Machine-learning estimates, not calculations

[estimated HSE06] wurtzite AlN, nearest-neighbor pair of substitutional Lu on the Al sublattice and substitutional Hf on the Al sublattice: charge-conserving binding energy for Hf_Al(-1) + Lu_Al(0) → Hf_Al–Lu_Al(-1) = 0.74 eV
[ML-estimated HSE06] monoclinic ZrO2, complex of the P_Zr substitutional defect and the Mg_Zr substitutional defect at nearest-neighbour separation: pair binding energy at total charge -3 = 0.12 eV
[surrogate HSE06] rock-salt MgO, vacant Mg site and the V_Mg defect on neighbouring sites: pair binding energy (v_Mg(0) + v_Mg(0) → v_Mg–v_Mg(0)) = 1.71 eV
[ML-predicted HSE06] m-HfO2, single Lu atom replacing Hf as a nearest neighbour of the Mo_Hf substitutional defect (remark: shallow levels aren't counted): location of ε(0/-1) above the valence band edge = 3.48 eV
[surrogate HSE] sapphire (Al2O3), defect pair of an Al vacancy defect and an interstitial vanadium atom (remark: shallow levels aren't counted): transition level above valence band (+3/+2) = 0.01 eV
[estimated HSE06] rhombohedral LaAlO3, single Fe atom replacing Al paired with one Zn atom in place of a host La atom at nearest-neighbour distance (remark: shallow levels aren't counted): ε(+2/+1) measured down from the conduction band edge = 4.97 eV
[estimated HSE06] 3C-SiC, Cd_Si-Re_C complex: binding energy (positive if they attract) (between neutral defects) = 4.71 eV
[ML-estimated HSE06] quartz-type GeO2, Be_Ge-I_O pair (remark: shallow levels aren't counted): (+3/+1) level measured from the valence band maximum = 0.82 eV
[surrogate HSE06] Hf0.5Zr0.5O2 in hafnia's polar orthorhombic form, with Hf and Zr in alternate (001) planes, Ga on Zr's site next to Si on Hf's site (remark: shallow levels aren't counted): location of ε(+2/+1) above the valence band edge = 0.55 eV
[surrogate HSE06] crystalline InGaZnO4, with Ga and Zn ordered in rows, 1NN complex of one Ta atom in place of a host Ga atom with one Se atom in place of a host O atom: binding energy (positive if they attract) (between neutral defects) = -0.1 eV
[surrogate HSE06] hexagonal GaN, Si_Ga substitution next to a nickel atom at an interstitial site: binding energy of the neutral pair = 0.05 eV
[estimated r2SCAN] AlAs (space group F-43m), interstitial Bi diffusion, zinc-blende, charge +1: migration enthalpy = 1.17 eV